Properties predicted by machine learning for real and hypothetical materials (not first-principles results)

## ZnZrGe [Pnma]
ML-r²SCAN results
Debye temp. (from avg. phonon frequency): 318 K

## Ga8CaSr7H40 [P41212]
ML-r²SCAN results
Debye temp. (from avg. phonon frequency): 1494 K

## Ba4BeZnSb2P2 [P-1]
ML-r2SCAN+rVV10 results
Debye temp. (from avg. phonon frequency): 289 K

## Pd2Ir3Al3S11 [Pc]
ML-r²SCAN results
Debye temp. (from avg. phonon frequency): 505 K